compound; symmetry; theory; Debye-averaged speed of sound [km/s]
Au-Ta-Pd-Zn compound AuTaPdZn; #99; ML-r²SCAN; 2.23
strontium magnesium manganese oxide (SrMg6MnO8); #123; ML-r2SCAN+U; 5.41
Ba3Sr2Mg3Ga4Ag3; #166; ML-r²SCAN; 1.93
TaWGaB2; Pmmn; ML-r²SCAN; 3.88
La2Y3Al2In3Se15; #2; ML-r2SCAN+rVV10; 2.28
V-Rh-Cu compound V5RhCu4; #127; ML-r²SCAN; 3.24
Sc-Zr-Pd compound Sc5ZrPd6; #71; ML-r²SCAN; 2.53
GdInO2; P-1; ML-r²SCAN; 2.42
Sc4SiSbSe2; #10; ML-r2SCAN+rVV10; 3.67
SbSeTe; #4; ML-r2SCAN+rVV10; 1.46
titanium gold tin nitride (Ti4AuSnN2); #187; ML-r²SCAN; 3.65
In3P4O13; C2/c; ML-r²SCAN; 3.01
Na2TiSi6O15; #2; ML-r²SCAN; 4.54
BaGaSbS4; #11; ML-r2SCAN+rVV10; 1.91
LaGeCu; #119; ML-r²SCAN; 2.86
Ag-Zn-Ga compound Ag4ZnGa3; #139; ML-r²SCAN; 1.55
Ba7HfZr3Nb2In21W14; #44; ML-r²SCAN; 2.32
Ca2Nb5Al4Ru7Au4; Pnma; ML-r²SCAN; 2.96
BInP2Se6; #2; ML-r2SCAN+rVV10; 1.94
Y-Hf-Ag compound YHfAg4; #123; ML-r²SCAN; 2.21
DyRhGe2; Immm; ML-r²SCAN; 2.75
copper zinc gallium sulfide (CuZn10GaS12); #157; ML-r²SCAN; 3.19
Ac3SiC; #63; ML-r²SCAN; 1.95
K2H7As3O9; #2; ML-r²SCAN; 2.07
scandium ruthenium indium silicide (Sc2Ru5InSi2); #127; ML-r²SCAN; 3.64
titanium molybdenum gallium boride (TiMo2Ga2B4); #71; ML-r²SCAN; 5.12
Zr-Rh-Pt compound Zr6RhPt; #139; ML-r²SCAN; 2.74
gadolinium ruthenium platinum carbide (GdRu2PtC3); #160; ML-r²SCAN; 3.04
Yb3Nb14In15PdRh4; P21; ML-r²SCAN; 2.77
iron gallium boride (FeGaB); #141; ML-r²SCAN; 4.05
Ba2MgV2Si4O14; #1; ML-r2SCAN+U; 3.56
Ba4InPtRhN; #38; ML-r2SCAN+rVV10; 1.60